Surrogate-model predictions

- CaF2, As_int in charge state +3, fluorite-type: surrogate HSE06 diffusion barrier 1.81 eV
- LiTaO3 in R3c, Pd migration by the interstitial mechanism, rhombohedral, charge 0: ML-HSE06 rate-limiting migration barrier 0.63 eV
- ZnTe in F-43m, interstitial sulfur diffusion, zinc-blende, charge +1: estimated HSE06 long-range migration barrier 0.67 eV
- Sc2O3, interstitial La atoms, q = +3, bixbyite: ML-predicted r2SCAN migration barrier 2.41 eV
- C, S interstitial, q = +2, diamond-cubic: ML-estimated HSE06 migration barrier 2.67 eV
- InGaAs2 in P-4m2, H migration by the interstitial mechanism, ordered zinc-blende, charge -1: ML-predicted r2SCAN long-range migration barrier 0.72 eV
- α-Al2O3, C_i [0]: surrogate r2SCAN diffusion barrier 2.7 eV
- cuprite Cu2O, N on interstitial sites in the -1 charge state: ML-estimated r2SCAN migration barrier 1.24 eV
- ZrO2 in P21/c, selenium migration by the vacancy mechanism, monoclinic, on O's site, paired with a vacancy of O, charge 0: ML-estimated r2SCAN energy barrier for diffusion (excluding formation) 2.75 eV
- anatase TiO2, Ta_i in the +2 charge state: estimated HSE06 rate-limiting migration barrier 1.62 eV
- Y3Al5O12, interstitial As, q = +1, garnet: estimated HSE06 diffusion barrier 0.86 eV
- Si in Fd-3m, vacancy-mediated Se_Si (V_Si partner) [+2], diamond-cubic: surrogate HSE06 energy barrier for diffusion (excluding formation) 1.99 eV
- YOF in R-3m, N migration by the interstitial mechanism, rhombohedral, charge -1: ML-estimated r2SCAN rate-limiting migration barrier 1.5 eV
- bcc W, vacancy-assisted Br on W sites (with V_W): ML-predicted r2SCAN migration barrier 1.95 eV
- litharge-type SnO, +2 state of Ba interstitial: ML-estimated HSE06 migration barrier 0.76 eV
- polar orthorhombic HfO2, Cr_i(+1): ML-estimated r2SCAN energy barrier for diffusion (excluding formation) 2.68 eV
- AlN, Fe_Al-V_Al pair carrying total charge -2, wurtzite: estimated r2SCAN activation energy for migration 2.73 eV
- SiGe, mobile interstitial Be with charge 0, ordered zinc-blende: ML-HSE06 hopping barrier for long-range diffusion 0.7 eV
- GaAs, Ba substituting Ga and migrating via a Ga vacancy in charge state -4, zinc-blende: ML-r2SCAN activation energy for migration 2.37 eV
- SiC in P63mc, In_Si–V_Si pair in the -1 charge state, 4H: ML-estimated r2SCAN energy barrier for diffusion (excluding formation) 4.43 eV
- CoSi2 in Fm-3m, vacancy-assisted Mg on Si sites (with V_Si), fluorite-type: ML-r2SCAN rate-limiting migration barrier 1.93 eV
- Si2N2O, interstitially diffusing Au in the 0 charge state, orthorhombic: ML-predicted HSE06 energy barrier for diffusion (excluding formation) 0.47 eV
- rutile GeO2, Se on O moving with a neighbouring V_O with charge 0: surrogate r2SCAN hopping barrier for long-range diffusion 3.82 eV
- YF3, +4 state of Ge interstitial, orthorhombic: ML-estimated r2SCAN hopping barrier for long-range diffusion 1.92 eV
- HfZrO4 in Pc, interstitial As diffusion, ordered ferroelectric, charge +1: estimated HSE06 hopping barrier for long-range diffusion 1.28 eV
- CdTe, F_Te-V_Te pair with charge +3, zinc-blende: ML-estimated r2SCAN migration energy 1.36 eV
- TiSi2 in Fddd, Sn(Si) diffusing via V(Si), C54: surrogate r2SCAN migration barrier 1.1 eV
- Ge, +2 state of the interstitial Mn atom, diamond-cubic: ML-predicted HSE06 hopping barrier for long-range diffusion 0.48 eV
- rock-salt MgO, Cl(i)^+1: surrogate r2SCAN migration barrier 1.62 eV
- rhombohedral LaAlO3, Cr_int with charge +6: ML-predicted r2SCAN migration enthalpy 3.11 eV
- GaSb, mobile interstitial Mn carrying total charge 0, zinc-blende: estimated r2SCAN kinetic barrier to long-range diffusion 0.36 eV
- zinc-blende GaP, interstitial Hf atoms in the +2 charge state: ML-estimated HSE06 migration energy 1.77 eV